Estimated by a model fitted to DFT

compound  method  remark  work of separation [J/m^2]
P21/m TiS3(001) on R-3m CuAlO2(01-12)  ML-predicted r²SCAN+rVV10  -  0.4
cubic LaNi₂(111) on a rhombohedral Sb(0001) substrate  ML-predicted r²SCAN+rVV10  -  1.6
hexagonal AuSn(101̄1) on a monoclinic Sc₂Si₂O₇(010) substrate  ML-predicted r²SCAN+rVV10  this method failed a lab check: work of separation  0.91
orthorhombic Co₂Si(100) on a tetragonal Nb₅Te₄(110) substrate  ML-predicted r²SCAN+rVV10  -  2.67
orthorhombic PtSi(100) on an orthorhombic BiNbO₄(010) substrate  ML-predicted r²SCAN+rVV10  this method failed a lab check: work of separation  1.63
P63/m Nb3Se4(10-10) on Fm-3m Al(110)  ML-predicted r²SCAN+rVV10  -  1.41
orthorhombic YScO₃(100) on a monoclinic Ga₂Se₃(010) substrate  ML-predicted r²SCAN+rVV10  -  1.12
P4/mmm FePt(001) on P6/mmm YCo5(0001)  ML-predicted r²SCAN+rVV10  -  4.41
cubic Mg₂Ge(111) on a rhombohedral Bi₂Te₃(0001) substrate  ML-predicted r²SCAN+rVV10  -  0.66
cubic LuPd(110) on a cubic Ge(100) substrate  ML-predicted r²SCAN+rVV10  this method failed a lab check: work of separation  2.1
Pm-3m TiRu(111) on I4/mmm MoSi2(001)  ML-predicted r²SCAN+rVV10  -  4.9
P213 RhSi(110) on Pm-3m NdZn(110)  ML-predicted r²SCAN+rVV10  -  2.83
tetragonal Sn(100) on a tetragonal Cu₂CdSiTe₄(001) substrate  ML-predicted r²SCAN+rVV10  this method failed a lab check: work of separation  0.62
cubic BaF₂(111) on a rhombohedral KPrO₂(0001) substrate  ML-predicted r²SCAN+rVV10  -  0.23
hexagonal Ru(0001) on a cubic MgAu(110) substrate  ML-predicted r²SCAN+rVV10  -  3.04
hexagonal Y₅Ge₃(101̄0) on a cubic PbS(100) substrate  ML-predicted r²SCAN+rVV10  this method failed a lab check: work of separation  2.39
cubic CdS(110) on a cubic InAs(100) substrate  ML-predicted r²SCAN+rVV10  -  0.78
hexagonal TaS₂(0001) on a hexagonal Os(101̄1) substrate  ML-predicted r²SCAN+rVV10  -  2.14
Pm-3m CoGa(110) on I222 Ag2BaSnS4(100)  ML-predicted r²SCAN+rVV10  this method failed a lab check: work of separation  1.23
C2/c BiO2(100) on 4H SiC(11-20)  ML-predicted r²SCAN+rVV10  -  2.14
tetragonal AgInTe₂(110) on a cubic K₃AuO(110) substrate  ML-predicted r²SCAN+rVV10  -  0.6
orthorhombic PtSi(100) on a hexagonal Ba₄Ta₂O₉(0001) substrate  ML-predicted r²SCAN+rVV10  this method failed a lab check: work of separation  0.68
P63/mmc Pt2Si3(0001) on P-3m1 Ho2O2Se(01-11)  ML-predicted r²SCAN+rVV10  this method failed a lab check: work of separation  1.58
tetragonal NbPd₃(101) on a cubic Cs(100) substrate  ML-predicted r²SCAN+rVV10  -  1.39